Machine-learning estimates, not calculations

When a Si_N substitution next to substitutional Sr on the Si sublattice in beta-Si3N4 [P63/m] is calculated with ML-HSE06, the binding energy (positive if they attract) (Fermi level at the conduction band's bottom) is -0.63 eV.

We ran ML-predicted HSE06 on one Ca atom in place of a host Hf atom and the Be_Hf substitutional defect on neighbouring sites in polar orthorhombic HfO2 and found that its binding energy (positive if they attract) (Fermi level at the conduction band's bottom) is -0.31 eV.

We ran estimated HSE06 on the Ta_In-Y_Zn complex in InGaZnO4 [P2/m] (an ordered alloy) and found that its pair binding energy (Ta_In(+2) + Y_Zn(+1) → Ta_In–Y_Zn(+3)) is -0.36 eV.

We ran ML-predicted HSE06 on the Ga_Si-Se_Si complex in Si-I (remark: shallow levels aren't counted) and found that its (+1/0) level measured from the valence band maximum is 0.97 eV.

We ran ML-estimated HSE06 on C on Si's site next to interstitial Li in α-quartz SiO2 (remark: shallow levels aren't counted) and found that its -1/-2 level, VBM-referenced is 7.55 eV.

We ran ML-HSE06 on the 1NN complex of the Sn_Al substitutional defect with the Ag-on-Al substitution in wurtzite AlN [P63mc] (remark: shallow levels aren't counted) and found that its position of the 0/-1 level above the VBM is 1.77 eV.

We ran estimated HSE06 on a complex of a Sc atom occupying a Hf site and W at a Zr site in HfZrO4 [Pc] (an ordered alloy) (remark: shallow levels aren't counted) and found that its 0/-1 level, VBM-referenced is 3.75 eV.

We ran estimated HSE06 on W(i) with charge 0 in YF3 (orthorhombic) and found that its rate-limiting migration barrier is 1.17 eV.

When I_i with charge -1 in hexagonal La2O3 is calculated with ML-predicted r2SCAN, the long-range migration barrier is 0.97 eV.

When the first-neighbour pair formed by the C_Al substitutional defect and the Li_Al substitutional defect in α-Al2O3 is calculated with ML-predicted HSE06 (remark: shallow levels aren't counted), the +2/+1 level below the conduction band minimum is 7.63 eV.

We ran ML-HSE06 on fluorine substituting for oxygen next to indium substituting for magnesium in rock-salt MgO (remark: shallow levels aren't counted) and found that its ε(+1/0) above the valence band maximum is 5.73 eV.

When a complex of Mo replacing a Ga atom and a Zr_Ga substitution in β-Ga2O3 is calculated with estimated HSE06 (remark: shallow levels aren't counted), the transition level above valence band (+3/+2) is 1.7 eV.

When the Al_Y-B_Y pair in C-type Y2O3 is calculated with ML-estimated HSE06, the stabilization energy of the pair in Al_Y(0) + B_Y(+1) → Al_Y–B_Y(+1) is 0.83 eV.

We ran ML-predicted HSE06 on a single O atom replacing C immediately neighbouring Pt substituting for Si in 4H-SiC (remark: shallow levels aren't counted) and found that its position of the +1/0 level above the VBM is 1.24 eV.

When vacancy-mediated Bi_C (V_C partner), q = +1 in C [Fd-3m] (diamond-cubic) is calculated with estimated r2SCAN, the migration barrier is 11.42 eV.

We ran ML-HSE06 on As_i in charge state 0 in ZnTe (zinc-blende) and found that its long-range migration barrier is 0.4 eV.